Properties predicted by machine learning for possibly hypothetical materials (not calculations):

According to ML-r2SCAN and HSE06, CuGd3GeS7 (P312) has an electronic contribution to the dielectric constant of 6.52.

According to ML-HSE06, CoSb2O6 (cobalt antimonate) (P-31m) has an electronic contribution to the dielectric constant of 3.84.

According to ML-r2SCAN, GaAlTi2La2O10 (P-1) has an electronic contribution to the dielectric constant of 4.57.

According to ML-r2SCAN and r2SCAN+rVV10, SnK4Cs4SbAs3 (P-6m2) has an electronic contribution to the dielectric constant of 6.36.